ML-r2SCAN+rVV10 with HSE06 band edges predicts that tetragonal Ga2Te5 (101) on a trigonal Hf2N2S (0001) substrate has a band offset VBM(Ga2Te5) − VBM(Hf2N2S) of 0.56 eV. ML-r2SCAN+rVV10 with HSE06 band edges predicts that Fm-3m HfO2(110) on P42/mnm SnO2(100) has a band offset VBM(HfO2) − VBM(SnO2) of 0.60 eV. ML-r2SCAN+rVV10 with HSE06 band edges gives rhombohedral TlSbTe2 (10-14) on a wurtzite-derived Zn2PN3 (100) substrate a band offset VBM(TlSbTe2) − VBM(Zn2PN3) of 1.46 eV. ML-r2SCAN+rVV10 with HSE06 band edges predicts that cubic NaBr (100) on a tetragonal BaSrTi2O6 (110) [perovskite (100)] substrate has a band offset VBM(NaBr) − VBM(BaSrTi2O6) of 0.86 eV. ML-r2SCAN+rVV10 with HSE06 band edges gives P21/c Ba3As14(001) on Fm-3m Li2S(111) a band offset VBM(Ba3As14) − VBM(Li2S) of 0.03 eV. ML-r2SCAN+rVV10 with HSE06 band edges gives HfO2 (010) (Pbca) on a mullite-type Bi2Al4O9 (001) substrate a band offset VBM(HfO2) − VBM(Bi2Al4O9) of -1.09 eV. ML-r2SCAN+rVV10 with HSE06 band edges gives cubic CaSe (100) on an orthorhombic antiperovskite Ca3AsN (100) substrate a band offset VBM(CaSe) − VBM(Ca3AsN) of -2.00 eV. ML-r2SCAN+rVV10 with HSE06 band edges gives Fm-3m BaS(100) on I4/mcm RbN3(001) a band offset VBM(BaS) − VBM(RbN3) of 1.63 eV. ML-r2SCAN+rVV10 with HSE06 band edges gives orthorhombic Cs2P3 (111) on a cubic CsF (100) substrate a band offset VBM(Cs2P3) − VBM(CsF) of 4.66 eV. ML-r2SCAN+rVV10 with HSE06 band edges predicts that cubic CaO (100) on a KCoO2 (10-14) (R-3m) substrate has a band offset VBM(CaO) − VBM(KCoO2) of -0.27 eV. ML-r2SCAN+rVV10 with HSE06 band edges predicts that tetragonal ZnF2 (100) on a matlockite-type NdOCl (001) substrate (remark: 4f levels left out) has a band offset VBM(ZnF2) − VBM(NdOCl) of -2.19 eV. ML-r2SCAN+rVV10 with HSE06 band edges gives P41212 MgAs4(100) on Fm-3m PbTe(100), fit 2 a band offset VBM(MgAs4) − VBM(PbTe) of -0.04 eV. ML-r2SCAN+rVV10 with HSE06 band edges predicts that cubic Mg3NF3 (100) on a hexagonal CdSe (11-20) substrate, fit 4 has a band offset VBM(Mg3NF3) − VBM(CdSe) of -1.16 eV. ML-r2SCAN+rVV10 with HSE06 band edges gives rhombohedral perovskite PrAlO3 (10-11) on a rhombohedral BaSiF6 (10-10) substrate (remark: 4f levels left out) a band offset VBM(PrAlO3) − VBM(BaSiF6) of 3.21 eV. ML-r2SCAN+rVV10 with HSE06 band edges predicts that I4/mcm BaTe2(101) on Cmc21 K2S3(100), fit 2 has a band offset VBM(BaTe2) − VBM(K2S3) of 1.02 eV. ML-r2SCAN+rVV10 with HSE06 band edges gives trigonal BeF2 (10-10) on an antifluorite K2S (110) substrate a band offset VBM(BeF2) − VBM(K2S) of -5.72 eV.